gallium carbide Ga3C2 (space group P-31m) by ML-r²SCAN => cohesive energy 4.55 eV/atom
AgBiSBr2 (space group Cmcm) by ML-r2SCAN+rVV10 => cohesive energy 2.93 eV/atom
scandium hafnium nitride Sc2Hf6N9 (space group P-31m) by ML-r²SCAN => cohesive energy 7.24 eV/atom
TiPRhIr (space group Pmmm) by ML-r²SCAN => cohesive energy 6.06 eV/atom
lanthanum magnesium silicide La2MgSi2 (space group P4/mbm) by ML-r2SCAN+rVV10 => cohesive energy 4.73 eV/atom
lanthanum gold boride LaAu6B2 (space group P6/mmm) by ML-r²SCAN => cohesive energy 4.30 eV/atom
barium copper molybdenum fluoride Ba2Cu2MoF12 (space group P-1) by ML-r²SCAN => cohesive energy 4.61 eV/atom
intermetallic HfWZn2 (space group Amm2) by ML-r²SCAN => cohesive energy 4.41 eV/atom
intermetallic Hf3Ni7 (space group C2/m) by ML-r²SCAN => cohesive energy 5.64 eV/atom
Sr2CaSi4NiO12 (space group P2/c) by ML-r2SCAN+rVV10 => cohesive energy 6.30 eV/atom
iridium palladium beryllium silicide Ir2Pd6BeSi3 (space group R3m) by ML-r²SCAN => cohesive energy 5.31 eV/atom
ScC7N10 (space group R-3m) by ML-r²SCAN => cohesive energy 5.73 eV/atom
Na2GaAlTe4 (space group I-4) by ML-r2SCAN+rVV10 => cohesive energy 3.11 eV/atom
titanium aluminum silicide Ti6AlSi2 (space group Immm) by ML-r²SCAN => cohesive energy 5.08 eV/atom
sodium cobalt tantalum oxide NaCoTaO4 (space group P2/m) by ML-r²SCAN => cohesive energy 5.88 eV/atom
tantalum titanium gallium nitride Ta2TiGaN (space group Cmcm) by ML-r²SCAN => cohesive energy 6.52 eV/atom
CuAgZn6 (space group Pmm2) by ML-r²SCAN => cohesive energy 2.01 eV/atom
LiTl(GeO3)2 (space group P-1) by ML-r²SCAN => cohesive energy 4.45 eV/atom
intermetallic NbV3Fe5Mo (space group P4/n) by ML-r²SCAN => cohesive energy 4.94 eV/atom
Ag2Au3Tl (space group C2/c) by ML-r²SCAN => cohesive energy 3.01 eV/atom
Sr10Sb4S3O (space group P21/c) by ML-r2SCAN+rVV10 => cohesive energy 4.18 eV/atom
intermetallic Ca2Ir3Co (space group R-3m) by ML-r²SCAN => cohesive energy 5.44 eV/atom
intermetallic HfTaIn3 (space group Cmcm) by ML-r²SCAN => cohesive energy 4.39 eV/atom
intermetallic MnPd3 (space group Pmm2) by ML-r²SCAN => cohesive energy 4.18 eV/atom
rubidium strontium uranium oxide Rb4SrU3O12 (space group Im-3m) by ML-r²SCAN => cohesive energy 5.82 eV/atom
MnCrAs2F2 (space group P3) by ML-r²SCAN => cohesive energy 3.79 eV/atom
SrNi14Sn7Te7I32 (space group Cmcm) by ML-r²SCAN => cohesive energy 2.81 eV/atom
barium nickel boride BaNiB (space group P213) by ML-r²SCAN => cohesive energy 4.41 eV/atom
intermetallic Ti3V2Ir (space group F4132) by ML-r²SCAN => cohesive energy 5.52 eV/atom
intermetallic Zn2InGaIr (space group Ama2) by ML-r²SCAN => cohesive energy 3.27 eV/atom
La4Ni14Sb6AsO (space group P4/nmm) by ML-r²SCAN => cohesive energy 4.56 eV/atom
Ag3SbSe4 (space group I-42m) by ML-r2SCAN+rVV10 => cohesive energy 2.97 eV/atom